{"formula": "Nb3Te/AlGaAs2 (001)", "xc": "ML-r2SCAN with HSE06 band edges", "remark": "this method failed a lab check", "n-type SBH [eV]": 0.89}
{"formula": "Sn30.6Mg4.2O65.3 glass", "xc": "ML-r2SCAN+rVV10", "remark": "a learned potential made the glass", "density (d) [g/cm^3]": 6.30}
{"formula": "orthorhombic Mg2ZnSeS2", "sg": "Cmc2_1, orthorhombic", "case": "Ho atom occupying a Zn lattice site (Ho_Zn)", "xc": "ML-r2SCAN with HSE06 band edges", "remark": "further charges may be stable; 4f levels left out", "(+/0) level relative to the valence band maximum [eV]": 3.58}
{"formula": "tetragonal LiY3Ge2O8F2", "sg": "P4/nmm, tetragonal", "xc": "ML-HSE06", "estimated band-gap energy [eV]": 5.84}